Surrogate-model predictions

| Compound | Symmetry | Case | Theory | Result |
|---|---|---|---|---|
| 4H-SiC | - | pair made of a Be-for-Si substitution and a Sc-for-C substitution | ML-estimated HSE | binding energy for Fermi level at the conduction band minimum (positive means attraction) -0.01 eV |
| HfO2 | Pca2_1, No. 29 | pair made of a Br-for-O substitution and a Fe-for-Hf substitution | ML-estimated HSE | binding energy for (Br(O)–Fe(Hf))[1-] from Br(O)[1+] + Fe(Hf)[2-] (positive means attraction) 1.23 eV |